Estimates from a network trained on simulations for possibly hypothetical materials (not simulated directly).

Y3NiPt2PdGa2 (space group No. 38); ML-r²SCAN; E_form (SOC) -1.01 eV/atom
Fe4Zr3O12 (space group No. 1), V_O, growth conditions giving the lowest defect formation energy; ML-r2SCAN with HSE06 band edges (remark: further charges may be stable); energy of formation for net charge -1 with the electron chemical potential at the VBM 4.91 eV
Tl3Ag2FeF9 (space group No. 5); ML-r²SCAN; TMF 37 K
Li2CoTe2 (space group No. 73); ML-r2SCAN+U; energy gain of the FM state over the most stable alternative spin configuration -63 meV per magnetic atom
N10H12CdLa8 (space group No. 15); ML-r2SCAN+rVV10; dE_g/dP -5 meV/GPa
Ia-3 In2O3(100)/Pbcn BiVO4(010) heterostructure; ML-r2SCAN+rVV10 with HSE06 band edges; CBO (In2O3 − BiVO4) -1.09 eV
K2Ba3Sb2O9 (space group No. 48); ML-r²SCAN; averaged LO-phonon energy ELO 43.1 meV
a-Si0.8Mg0.12Ta0.08O1.92; ML-r2SCAN+rVV10 (remark: a learned potential made the glass); mean number of nearest neighbours around a cation 4.14
Mg4Ba2AlGe (space group No. 139); ML-r²SCAN; imaginary part of the interband dielectric function at 0.5 eV 29.5
C3H10Br2N2Pd (space group No. 57); ML-r2SCAN+rVV10 shifted to the HSE06 gap; Abbe's number 18.8
Y12Mn3Sn10Se5 (space group No. 12); ML-r2SCAN+rVV10; universal anisotropy factor AU 0.32
VAsO3 (space group No. 62); ML-r2SCAN+U+rVV10; site magnetic moment (max.) 1.58 Bohr magnetons